Surrogate-model predictions

When Cl on F moving with a neighbouring V_F in charge state +1 in CaF2 (fluorite-type) is calculated with ML-estimated r2SCAN, the migration barrier is 1.7 eV.
We ran ML-predicted HSE06 on Br atom at an interstitial site carrying total charge -1 in zinc-blende AlAs and found that its migration energy is 1.13 eV.
When the interstitial S atom [+2] in Al2O3 (θ-phase) is calculated with ML-predicted r2SCAN, the migration barrier is 0.71 eV.
We ran ML-HSE06 on Ge in interstitial configuration carrying total charge +2 in BeO (wurtzite) and found that its kinetic barrier to long-range diffusion is 1.68 eV.
We ran estimated r2SCAN on Re_Zr + V_Zr complex carrying total charge -1 in ZrO2 (tetragonal) and found that its migration enthalpy is 3.45 eV.
When diffusing Nb interstitials, q = +3 in bixbyite In2O3 is calculated with surrogate r2SCAN, the migration barrier is 1.82 eV.
We ran surrogate r2SCAN on Mn_i in charge state +2 in HfO2 (polar orthorhombic) and found that its hopping barrier for long-range diffusion is 2.7 eV.
When N interstitial, q = -3 in zinc-blende ZnTe is calculated with estimated r2SCAN, the migration barrier is 1.25 eV.
When the interstitial Fe atom with charge +2 in ZnO (wurtzite) is calculated with estimated r2SCAN, the diffusion barrier is 0.74 eV.
When the +3 state of Mn interstitial in Cu2O (cuprite) is calculated with surrogate r2SCAN, the hopping barrier for long-range diffusion is 0.69 eV.